Properties predicted by machine learning for real and hypothetical materials (not calculations).

[ML-r2SCAN+rVV10] ZrTeS (2L) (remark: this method failed a lab check): work of separation W_sep = 0.28 J/m2
[ML-r2SCAN+rVV10] NiBr2 (2L) (remark: this method failed a lab check): work of separation W_sep = 0.22 J/m2
[ML-r2SCAN+rVV10] La2TeBr2 (2L) (remark: this method failed a lab check): work of separation W_sep = 0.21 J/m2
[ML-r2SCAN+rVV10] bilayer NbOsSe4 (remark: this method failed a lab check): work of separation W_sep = 0.37 J/m2
[ML-r2SCAN+rVV10] V2O5 (2L) (remark: this method failed a lab check): work of separation W_sep = 0.43 J/m2
[ML-r2SCAN+rVV10] Ti2AsTe2 (2L) (remark: this method failed a lab check): work of separation W_sep = 0.37 J/m2
[ML-r2SCAN+rVV10] ZnI2 (2L) (remark: this method failed a lab check): work of separation W_sep = 0.19 J/m2
[ML-r2SCAN+rVV10] bilayer NbGe2Br2 (group 12) (remark: this method failed a lab check): work of separation W_sep = 0.26 J/m2
[ML-r2SCAN+rVV10] In2Se5 (2L) (remark: this method failed a lab check): work of separation W_sep = 0.32 J/m2
[ML-r2SCAN+rVV10] CaCl2(H2O)2 (2L) (remark: this method failed a lab check): work of separation W_sep = 0.41 J/m2
[ML-r2SCAN+rVV10] Au2NS2 (2L) (remark: this method failed a lab check): work of separation W_sep = 0.32 J/m2
[ML-r2SCAN+rVV10] bilayer AgAuI4 (remark: this method failed a lab check): work of separation W_sep = 0.26 J/m2
[ML-r2SCAN+rVV10] BH (2L) (remark: this method failed a lab check): work of separation W_sep = 0.18 J/m2
[ML-r2SCAN+rVV10] bilayer VBr (remark: this method failed a lab check): work of separation W_sep = 0.25 J/m2
[ML-r2SCAN+rVV10] bilayer Zr5P2Te4 (remark: this method failed a lab check): work of separation W_sep = 0.38 J/m2
[ML-r2SCAN+rVV10] TaNi2Te2 (2L) (remark: this method failed a lab check): work of separation W_sep = 0.37 J/m2